However they are worded, all statements below give machine-learned estimates of the named method's results, not calculations or measurements. Some random noise has been added.

[estimated r2SCAN meta-GGA] The interface segregation energy (referenced to the dopant inside the semiconductor, negative if the best interface site attracts it) for the TaAl3/Si (001) heterointerface hosting the Be_Si substitutional defect (remark: an idealized interface) is -1.9 eV.
For the work of separation of an interface holding 1.1e15 atoms/cm² of H between Co (0001) and TiO2-terminated SrTiO3 (001) (remark: not checked against measurements), estimated r2SCAN meta-GGA yields about 0.33 J m⁻².
The work of adhesion (energy per area to part the interface into relaxed surfaces, leaving the impurity where the energy is lower) for the interface between CuAu (101) and tetragonal zirconia-type HfO2 (101) containing 3.3 atoms of C per square nanometre (remark: not checked against measurements), according to estimated r2SCAN meta-GGA, is 0.56 J m⁻².
For an extra Cu atom between lattice sites at the plane of contact between HfZn2 and Si (110) (remark: an idealized interface), the estimated r2SCAN meta-GGA interfacial segregation energy (energy at the preferred interface site, taking the semiconductor interior as zero) is -1.80 eV.
Density functional theory with estimated r2SCAN meta-GGA puts the segregation energy for the Na_i defect at the interface of Si (001) with an overlayer of Er (hcp) (remark: an idealized interface) at -1.5 eV.
The interstitial trapping energy for diamond-cubic Ge (Fd-3m) containing an interstitial Zn atom attached to the In3V complex (remark: all defects neutral), according to estimated HSE06 hybrid DFT, is 2.3 eV.
Evaluating the minimum segregation energy (interface minus semiconductor interior, at the most favourable site) for B on the Ge sublattice placed at the La-on-Ge (110) interface (remark: an idealized interface) with estimated r2SCAN meta-GGA gives about -0.45 eV.
Within the estimated HSE06 hybrid DFT approximation, the pair binding energy (isolated defects minus complex) for neutral pair from neutral constituents for a defect pair of Li replacing Ti and Si replacing O in rutile titanium(IV) oxide (P4_2/mnm, No. 136) takes the value 3.9 eV.
